Estimates, from a fitted model

Columns: ML-estimated band gap E_g [eV]; ML-estimated formation enthalpy [eV/atom]; ML-estimated compression modulus [GPa]; ML-estimated mean atomic volume [Å³]; ML-estimated Debye temperature θ_D [K]
trigonal Tl₂Ge(AsS₃)₂ [P3̄]: 1.9 -0.32 22 25.2 179
K₂SnI₆ (potassium tin iodide): 1.5 -1.0 11 41.7 106
SrAl₀.₉₄Cr₀.₀₆O₂ (strontium aluminum chromium oxide): 2.9 -3.1 100 14.52 438
Rb₂TiAg₂O₄ (rubidium titanium silver oxide): 2.9 -1.8 42 18.94 213
Tl₂VCuSe₄ (thallium vanadium copper selenide): 1.0 -0.49 27 25.9 149
NaLiWO₄ (sodium lithium tungsten oxide): 4.8 -2.3 52 12.67 355
K2Ca(SeO3)2: 5.2 -1.9 37 16.47 315
BaIn₂Sn₀.₁₅Ge₀.₈₅Se₆: 2.1 -1.0 33 28.5 188
Sb1.54S0.5Se2.5Bi0.46: 1.0 -0.26 34 26.7 181
AlAsCSe₂: 2.1 -0.21 21 23.6 206
Mg₃Pd₂Se₂S₅: 1.2 -0.9 51 20.2 273
intermetallic Ru₀.₉₉Co₀.₀₁Ga₂: 0.36 -0.42 180 14.09 444
CO4SrTe: 3.8 -1.9 50 15.38 291
CuMo₀.₁₅W₀.₈₅O₄ (copper molybdenum tungsten oxide): 2.3 -1.7 130 11.27 377
Ca₂CdSe₀.₈₅Mo₀.₁₅O₆: 3.6 -2.2 110 13.02 416
NaCu₃TiTe₄ (sodium copper titanium telluride): 1.3 -0.51 33 26.0 177
SrScInO4: 4.6 -3.0 150 13.09 481
Ge0.13Hg0.87Se0.9S0.1: 0.9 -0.25 45 26.8 142
Ba₀.₈Be₀.₂S₃Zr: 1.8 -2.0 72 23.6 303
Ni₀.₉₃Fe₀.₀₇O (nickel iron oxide): 3.7 -1.3 190 9.20 587
Ba₂MnAg₁.₈₆Se₁.₆S₀.₄O₂: 1.3 -1.7 61 20.1 219
As₀.₈F₁.₂Te₂Se: 1.3 -0.63 25 25.2 167
Ho₁₃Se₁₇Br₃: 2.2 -2.1 56 26.2 218
Y₁.₉₈Eu₀.₀₂O₂S: 4.7 -3.7 120 16.35 460
Cs2KYbBr6: 3.1 -2.1 16 38.8 131
Nb₀.₀₈₁₂Ti₀.₉₃₃₈S₂ (niobium titanium sulfide): 0.63 -1.4 47 19.14 329
C₆H₅O₇.₅₂F₀.₄₈Tb: 4.2 -1.2 25 10.43 336
MnC2(BrO)2: 3.5 -0.9 15 20.3 183
SrLi2SnSe4: 2.2 -1.3 32 25.1 219
NaY3GaSe7: 2.1 -1.7 55 23.9 242
Eu(SmO₂)₃: 3.9 -3.7 140 15.44 374
NdTeCl: 1.7 -2.1 61 27.2 232